Machine-learning estimates, not calculations

Crystal, Space group, Case, Method, Result
BN, #216, Na–P complex (NaB–PN), ML-estimated HSE06, pair binding energy for neutral pair from neutral constituents (> 0 is attractive) 2.37 eV
beta-SiC, -, Cl–Zn complex (ClC–ZnC), surrogate HSE06, pair binding energy for (Cl(C)-Zn(C))• from Cl(C)•• + Zn(C)′ (> 0 is attractive) 2.53 eV
alpha-quartz SiO2, P3221, P on Si's site next to Y on Si's site, ML-HSE06, "pair binding energy for p-type limit, EF = Ev (> 0 is attractive) -0.04 eV"
ferroelectric orthorhombic HfO2, -, Ag–S complex (AgHf–SO), estimated HSE06, pair binding energy for (Ag(Hf)-S(O))••• from Ag(Hf)′ + S(O)•••• (> 0 is attractive) 3.96 eV
beta-Ga2O3, #12, Cd–N complex (CdGa–NO), ML-HSE06, pair binding energy for neutral pair from neutral constituents (> 0 is attractive) 1.14 eV
wurtzite AlN, P63mc, Li on Al's site next to Sr on Al's site, surrogate HSE06, pair binding energy for (Li(Al)-Sr(Al))′ from Li(Al)′ + Sr(Al)× (> 0 is attractive) 0.97 eV
wurtzite GaN, -, Hf–vacancy complex (HfGa–VGa), estimated HSE06, pair binding energy for neutral pair from neutral constituents (> 0 is attractive) 2.82 eV
zinc-blende InP, #216, Fe–P complex (FeIn–PIn), ML-HSE06, pair binding energy for (Fe(In)-P(In))′ from Fe(In)′ + P(In)× (> 0 is attractive) 0.19 eV